Machine-learning estimates, not calculations

ML-estimated r2SCAN+rVV10 run on Fm-3m Ag(110) on P6/mmm YbSi2(11-20) finished: work of interfacial separation = 1.7 J m-2
ML-estimated r2SCAN+rVV10 run on tantalum nitride (11-20) [P-6m2] deposited on rhombohedral nickel carbide (01-12) finished: work of interfacial separation = 4 J m-2
ML-estimated r2SCAN+rVV10 run on Cmcm TiSi2(021) on Fm-3m HgF2(111) (remark: this method failed a lab check: work of separation) finished: work of interfacial separation = 2.6 J m-2
ML-estimated r2SCAN+rVV10 run on P63/mmc MnAs(10-10) on I4/mcm Mo5Si3(101) finished: work of interfacial separation = 2.5 J m-2
ML-estimated r2SCAN+rVV10 run on P-3m1 SnS2(0001) on Fm-3m Mg2Si(110) finished: work of interfacial separation = 0.9 J m-2
ML-estimated r2SCAN+rVV10 run on tetragonal ditungsten boride (101) deposited on tantalum nitride (11-20) [P-6m2] finished: work of interfacial separation = 4.8 J m-2
ML-estimated r2SCAN+rVV10 run on orthorhombic BaPdS2(010) deposited on tetragonal lanthanum fluorosulfide (001) finished: work of interfacial separation = 0.4 J m-2
ML-estimated r2SCAN+rVV10 run on cubic PrCd(100) deposited on orthorhombic strontium hafnate (010) (remark: this method failed a lab check: work of separation) finished: work of interfacial separation = 1.5 J m-2
ML-estimated r2SCAN+rVV10 run on hexagonal BaAg5(11-21) deposited on trigonal silica(10-10) (remark: this method failed a lab check: work of separation) finished: work of interfacial separation = 2.1 J m-2
ML-estimated r2SCAN+rVV10 run on cubic calcium(110) deposited on hexagonal molybdenum phosphide (10-10) finished: work of interfacial separation = 2.9 J m-2
ML-estimated r2SCAN+rVV10 run on Fm-3m PtSn2(110) on P4/nmm TaMoN(001) finished: work of interfacial separation = 1.3 J m-2
ML-estimated r2SCAN+rVV10 run on cubic Ca3SnO(110) deposited on cubic lead fluoride (110) finished: work of interfacial separation = 1.7 J m-2
ML-estimated r2SCAN+rVV10 run on Fm-3m K2Se(110) on F-43m GaAs(100) finished: work of interfacial separation = 0.6 J m-2
ML-estimated r2SCAN+rVV10 run on orthorhombic SrNbO3(101) deposited on cubic potassium magnesium hydride (100) (remark: this method failed a lab check: work of separation) finished: work of interfacial separation = 1.1 J m-2
ML-estimated r2SCAN+rVV10 run on P4/mcc NbTe4(100) on Fm-3m ZrN(100) finished: work of interfacial separation = 1.1 J m-2
ML-estimated r2SCAN+rVV10 run on R-3m Ba2PCl(0001) on Pnma BaCu2Se2(001) finished: work of interfacial separation = 0.8 J m-2
ML-estimated r2SCAN+rVV10 run on tantalum nitride (10-10) [P-6m2] deposited on orthorhombic Cu2SnTe3(010) finished: work of interfacial separation = 0.5 J m-2
ML-estimated r2SCAN+rVV10 run on orthorhombic diniobium carbide (011) deposited on cubic zinc rhodium oxide (111) (remark: this method failed a lab check: work of separation) finished: work of interfacial separation = 3.5 J m-2
ML-estimated r2SCAN+rVV10 run on Pnma PdGe(011) on Pm-3m ErMg(100) finished: work of interfacial separation = 3.2 J m-2
ML-estimated r2SCAN+rVV10 run on rhombohedral RbErO2(0001) deposited on cubic magnesium aluminate (111) finished: work of interfacial separation = 1 J m-2
ML-estimated r2SCAN+rVV10 run on tetragonal molybdenum disilicide (001) deposited on cubic gallium nitride (110) (remark: this method failed a lab check: work of separation) finished: work of interfacial separation = 2.9 J m-2
ML-estimated r2SCAN+rVV10 run on trigonal tantalum hemicarbide (01-11) deposited on tetragonal manganese dioxide (110) (remark: this method failed a lab check: work of separation) finished: work of interfacial separation = 3.1 J m-2
ML-estimated r2SCAN+rVV10 run on hexagonal MgMoN2(10-12) deposited on orthorhombic Sr2In2O5(100) finished: work of interfacial separation = 2 J m-2
ML-estimated r2SCAN+rVV10 run on orthorhombic bismuth niobate (010) deposited on trigonal erbium oxyselenide (01-11) finished: work of interfacial separation = 0.4 J m-2
ML-estimated r2SCAN+rVV10 run on P6/mmm LaGa2(10-12) on Fm-3m PbSe(100) (remark: this method failed a lab check: work of separation) finished: work of interfacial separation = 1.5 J m-2
ML-estimated r2SCAN+rVV10 run on palladium monosilicide (011) (MnP type) with a cerium(111) overlayer (remark: this method has passed no lab check, and failed one on pairs that react) finished: work of separation (WoS) = 3.2 J m-2
ML-estimated r2SCAN+rVV10 run on Fm-3m HfN(100) on P42/m PdS(001) (remark: this method failed a lab check: work of separation) finished: work of interfacial separation = 2.7 J m-2
ML-estimated r2SCAN+rVV10 run on titanium disilicide (010) [Fddd] deposited on tetragonal molybdenum dioxide (101) finished: work of interfacial separation = 2.4 J m-2
ML-estimated r2SCAN+rVV10 run on hexagonal hafnium diboride (11-20) deposited on orthorhombic sodium tetrafluoroaluminate (010) (remark: this method failed a lab check: work of separation) finished: work of interfacial separation = 1.2 J m-2
ML-estimated r2SCAN+rVV10 run on cubic platinum(100) deposited on tetragonal yttrium tetraboride (001) finished: work of interfacial separation = 4.7 J m-2
ML-estimated r2SCAN+rVV10 run on rhombohedral HgIn(11-20) deposited on tetragonal SrGa4(103) finished: work of interfacial separation = 1.2 J m-2
ML-estimated r2SCAN+rVV10 run on tetragonal Ca4P2O(101) deposited on hexagonal lead iodide (0001) finished: work of interfacial separation = 0.4 J m-2